Note: every value here is a machine-learned estimate of the named method's result; none was calculated or measured. Some random noise has been added.

Going by estimated r2SCAN, the segregation energy (minimum dopant energy over interface sites minus its energy within the semiconductor) for the Pt_i defect where ZrOs (relaxed from COD 1523503) meets Si(001) (remark: an idealized interface) should be -3.4 eV.
The predicted dopant segregation energy (best interface site relative to the semiconductor interior, negative if the interface is preferred) for one Ga atom in place of a host Si atom placed at the amorphous Ta0.7La0.3O2.2-on-Si(001) interface (remark: an idealized interface; a learned potential made the glass), using estimated r2SCAN, is 0.1 eV.
The predicted dopant segregation energy (positive if the dopant prefers the semiconductor interior to every interface site) for a single Sb atom replacing Si sitting between the Sr (fcc) film and the Si(001) surface (remark: an idealized interface), using estimated r2SCAN, is about -1.65 eV.
For interstitial Mn placed at the amorphous Al2Mg2O5-on-Si(001) interface (remark: an idealized interface; a learned potential made the glass), we find the estimated r2SCAN interface segregation energy (referenced to the dopant inside the semiconductor, negative if the best interface site attracts it) to be 0.0 eV.
Using estimated r2SCAN, we find that the solute segregation energy (energy with the dopant at its preferred interface site less that with it in the semiconductor) for the Nb_i defect sitting between the Ba film and the SiGe(110) surface (remark: an idealized interface) is -1.3 eV.
The estimated r2SCAN bulk-to-interface transfer energy (dopant energy at the best interface site minus that in the semiconductor) for substitutional Ga on the Si site at the buried interface of LaGe (relaxed from COD 7222537)-covered SiGe(110) (remark: an idealized interface) is -1.0 eV.
For the Rh2Sb/Si(001) interface with the Ti interstitial (remark: an idealized interface), the estimated r2SCAN dopant segregation energy (best interface site relative to the semiconductor interior, negative if the interface is preferred) is -2.22 eV.
